These calculated values have been blurred a little, so none is exact

approximate HSE06 run on monoclinic ZrO2 in P2_1/c, nearest-neighbor N_O–Ta_Zr pair finished: binding energy (positive if they attract) (N_O(+4) + Ta_Zr(+1) → N_O–Ta_Zr(+5)) = -0.68 eV
approximate HSE06 run on beta-Ga2O3 in C2/m, nearest-neighbor Be_Ga–N_O pair (remark: Be_Ga–N_O(+2) has rearranged away from the named sites; the host may rearrange around Be_Ga–N_O(+2); the host may rearrange around Be_Ga–N_O(+3)) finished: transition level above valence band (+3/+2) = 1.11 eV
approximate HSE06 run on m-HfO2, nearest-neighbor Ba_Hf–N_O pair (remark: the host may rearrange around Ba_Hf–N_O(+3); the host may rearrange around Ba_Hf(0); the host may rearrange around N_O(+3)) finished: binding energy (positive if they attract) (Ba_Hf(0) + N_O(+3) → Ba_Hf–N_O(+3)) = 2.98 eV
approximate HSE06 run on monoclinic ZrHfO4 in Pc, nearest-neighbor F_O–Ta_Hf pair, an ordered alloy finished: binding energy (positive if they attract) (between neutral defects) = 0.52 eV
approximate HSE06 run on wurtzite AlN in P6_3mc, nearest-neighbor Ga_Al–Si_Al pair finished: transition level above valence band (+1/-1) = 5.16 eV
approximate HSE06 run on wurtzite GaN in P6_3mc, nearest-neighbor B_Ga–Cd_Ga pair finished: binding energy (positive if they attract) (B_Ga(0) + Cd_Ga(0) → B_Ga–Cd_Ga(0)) = 0.1 eV
approximate HSE06 run on α-Al2O3 in R-3c, nearest-neighbor Ge_Al–N_O pair finished: binding energy (positive if they attract) (Fermi level at mid-gap) = 1.22 eV
approximate HSE06 run on diamond cubic Si, nearest-neighbor As_Si–Ni_i pair finished: binding energy (positive if they attract) (Fermi level at the valence band's top) = -0.22 eV
approximate HSE06 run on hexagonal BN, diffusion of interstitial vanadium, q = +2, unpaired electrons: 3 finished: migration barrier (within the (0 0 1) plane) = 1.35 eV